# Neural-network predictions for possibly hypothetical materials (not first-principles results)

With ML-r2SCAN+rVV10, we obtain for Cu2GeS3(010) covered by Ti2C(111) (remark: this method failed a lab check) a separation work of 3.7 J/m2. Calculations on Ga(010)/Zr-terminated SrZrO3(010) with ML-r2SCAN+rVV10 with HSE06 band edges yield a Schottky barrier height for electrons of 1.8 eV. Calculations on vanadium substituting for zinc in zinc tin oxide (Zn2SnO4) (Cmmm, No. 65) with ML-r2SCAN with HSE06 band edges (remark: further charges may be stable) yield a (+/0) CTL above the VBM of 2.5 eV. With ML-DFT-r2SCAN, we obtain for calcium uranium nitride (Ca4UN5) (P21/c, No. 14) an enthalpy of formation of -1.4 eV/atom. Calculations on barium strontium hydride (BaSr2H6) (Immm, No. 71) with ML-DFT-r2SCAN yield an electron effective mass of 0.5 mₑ. Calculations on melt-quenched amorphous Si0.61Mg0.3P0.09O1.75 with ML-r2SCAN+rVV10 (remark: a learned potential made the glass) yield a density (d) of 2.5 g cm⁻³. Calculations on melt-quenched amorphous Mg0.43Al0.33Hf0.24O1.41 with ML-r2SCAN+rVV10 (remark: a learned potential made the glass) yield a density (d) of 5.1 g cm⁻³. Calculations on Tl2SiTe3 (101) (Pnma, No. 62) (from the bulk band edges) with ML-DFT-r2SCAN yield a valence band maximum below the vacuum level of 4.4 eV.